{"compound": "Cu2GeTe3 (121) (Imm2) on CaGeN2 (100) (I-42d)", "method": "ML-r²SCAN+rVV10", "remark": "this method failed a lab check", "separation work [J/m2]": 1.52}
{"compound": "tetragonal Ca2Ag4Zn3P", "space_group": "P-4m2, #115", "method": "ML-r²SCAN", "intraband plasma frequency [eV]": 4.41}